# Learned estimates of DFT results for materials that may not exist (not calculations)

Within ML-r2SCAN+rVV10 on a learned potential's paths, copper vacancy migration in ordered CuAl0.5Ga0.5Te2 (I-42m) (ion charge: 1, path: the easiest) is found to have an Em of 0.89 eV. Interstitial gadolinium diffusion in Gd2SO6 (P2_12_12_1) (ion charge: 3, path: the easiest) was studied in ML-HSE06 on a learned potential's paths, where its Em equals 1.11 eV. Oxygen vacancy migration in Sb2Se2O (R-3m) (ion charge: -2, path: the easiest) was studied in ML-r2SCAN+rVV10 on a learned potential's paths, where its Em equals 0.69 eV. Within ML-r2SCAN on a learned potential's paths, Ca migration by the interstitial mechanism in Ca3Ga3TaSi2O14 (P321) (charge: 2, path: the easiest) is found to have an Em of 0.42 eV. Interstitial silver diffusion in AuAgS3 (P2_1/c) (ion charge: 1, path: the easiest) was studied in ML-HSE06 on a learned potential's paths, where its Em equals 0.25 eV. Within ML-r2SCAN on a learned potential's paths, Si migration by the vacancy mechanism in SiCuGa2 (Cmcm) (path: the easiest) is found to have an Em of 0.77 eV. Oxygen vacancy migration in CaBi2O4 (P4/ncc) (ion charge: -2, path: the easiest) was studied in ML-HSE06 on a learned potential's paths, where its Em equals 0.51 eV. Sb migration by the vacancy mechanism in ReSbSiO8 (C2221) (charge: 2, path: the easiest) was studied in ML-r2SCAN on a learned potential's paths, where its Em equals 2.36 eV. Within ML-r2SCAN on a learned potential's paths, erbium vacancy migration in FeEr2B (P6_3/mmc) (path: the easiest) is found to have an Em of 0.99 eV. Within ML-r2SCAN on a learned potential's paths, interstitial rhodium diffusion in RhCo7 (Fm-3m) (path: the easiest) is found to have an Em of 0.42 eV. Within ML-r2SCAN+U on a learned potential's paths, oxygen vacancy migration in Ti5O8 (P1) (path: the easiest) is found to have an Em of 1.10 eV. Within ML-r2SCAN+rVV10 on a learned potential's paths, antimony vacancy migration in Sb (R-3m) (path: the easiest) is found to have an Em of 0.36 eV. Potassium vacancy migration in K2Mg(CO3)2·4H2O (P2_1/c) (ion charge: 3, path: the easiest) was studied in ML-r2SCAN+U on a learned potential's paths, where its Em equals 0.67 eV. Bismuth vacancy migration in Bi3LaK7Br7O6 (Amm2) (ion charge: 1, path: the easiest) was studied in ML-r2SCAN+rVV10 on a learned potential's paths, where its Em equals 1.75 eV. Cu migration by the vacancy mechanism in CuBi (P6/mmm) (path: the easiest) was studied in ML-r2SCAN on a learned potential's paths, where its Em equals 0.57 eV. Within ML-r2SCAN on a learned potential's paths, platinum vacancy migration in Pt12Sn2CoU (P4/mmm) (path: the easiest) is found to have an Em of 1.31 eV. Within ML-r2SCAN on a learned potential's paths, Cu migration by the interstitial mechanism in CuRh4GeS8 (F-43m) (path: the easiest) is found to have an Em of 0.23 eV. Within ML-HSE06 on a learned potential's paths, zinc vacancy migration in Zn2TeO3Br2 (Pccn) (ion charge: 2, path: the easiest) is found to have an Em of 0.65 eV. Oxygen vacancy migration in C7H6O3S (P2_1/c) (ion charge: -2, path: the easiest) was studied in ML-HSE06 on a learned potential's paths, where its Em equals 0.95 eV. Interstitial lithium diffusion in Li2CuN4O12 (P2_1/c) (ion charge: 1, path: the easiest) was studied in ML-HSE06 on a learned potential's paths, where its Em equals 0.47 eV. Within ML-r2SCAN on a learned potential's paths, oxygen vacancy migration in HfO2 (P2_1/c) (ion charge: -2, path: the easiest) is found to have an Em of 0.81 eV. P migration by the vacancy mechanism in P (Fm-3m) (path: the easiest) was studied in ML-r2SCAN on a learned potential's paths, where its Em equals 0.78 eV. Within ML-r2SCAN+rVV10 on a learned potential's paths, interstitial strontium diffusion in Sc2MgSr2Se6 (R3) (ion charge: 2, path: the easiest) is found to have an Em of 0.87 eV. Interstitial lanthanum diffusion in LaB9C (P-3m1) (path: the easiest) was studied in ML-r2SCAN on a learned potential's paths, where its Em equals 1.94 eV.